Values estimated by a neural network for possibly hypothetical materials (not simulated directly).

Task: estimate the ML-r²SCAN result for BaRu2In2B [No. 123].
Answer: predicted E_gap with SO coupling 0.00 eV

Task: estimate the ML-r²SCAN result for Ba3BiIr2N9 [No. 15].
Answer: predicted derivative of the band gap with respect to ln V 0.42 eV

Q: What does ML-r²SCAN give for Li2TlSbBr6 [No. 148]?
A: The r²SCAN bandgap excluding SOC is 2.60 eV.

Task: estimate the ML-r2SCAN+rVV10 result for YAgSnO3 [Cmcm].
Answer: c-axis hole mass mh,c 1.44 m_e

Q: What does ML-r2SCAN+rVV10 with HSE06 band edges give for F-43m AlSb(110) on Fm-3m SnF3(100)?
A: The conduction band offset Ec(AlSb) − Ec(SnF3) is 0.42 eV.

Q: What does ML-r2SCAN+rVV10 and HSE06 give for ZnSe2O5 [No. 64]?
A: The intensity of the strongest IR band is 1124 km/mol.

Q: What does ML-r²SCAN give for La2Au4SbAl3 [No. 115]?
A: The hyperbolic spectral bandwidth Δ(ħω) is 0.000 eV.

Q: What does ML-r²SCAN give for Mo13Cr3 [No. 38]?
A: The cohesive energy with SOC is 5.15 eV per atom.

Task: estimate the ML-r2SCAN+U result for NiIr2O5 [No. 12].
Answer: total density of states (TDOS) at EF 0.361 per eV per atom

Q: What does ML-r²SCAN give for Na2Mg2Si2O7 [No. 40]?
A: The below-gap reflectance is 0.0500.

Task: estimate the ML-r²SCAN result for ScGaAl2O6 [No. 146].
Answer: DOS effective mass md* of the conduction band 1.94 m_e

Q: What does ML-r²SCAN give for Tl2O3 [No. 1]?
A: The electron–LO-phonon coupling constant αe is 0.55.